Surrogate-model predictions

{"formula": "Sb (0001) [R-3m]/Cs2HgO2 (101) [I4/mmm] interface", "xc": "estimated r2SCAN+rVV10", "remark": "this method failed a lab check: work of separation", "work of separation [J/m²]": 0.22}